Subject: SnPbSe2 ML-estimated workfunction
Hi, the value is 4.7 electron volts.
Subject: Cr2Te2Se (R-3m, no. 166) ML-estimated workfunction
Hi, the value is 5.5 electron volts.
Subject: CrFeBiAs ML-estimated workfunction
Hi, the value is 5.1 electron volts.